Compound	Space group	Case	Method	Remark	Result
rhombohedral Li3BaMnN3	No. 148	at a temperature of 300 K	ML-r2SCAN meta-GGA	-	isotopically pure lattice thermal conductivity 3.9 W/(m K)
Ta2S bilayer	-	-	ML-r2SCAN+rVV10	this method failed a lab check	work of separation 0.622 J/m²
orthorhombic Ba2ThIn3I4Cl7	No. 43	-	ML-HSE06 hybrid DFT	-	estimated band gap 3.29 eV
Pd2VTe	P4/nmm	-	ML-r2SCAN meta-GGA	-	bulk modulus 45.9 GPa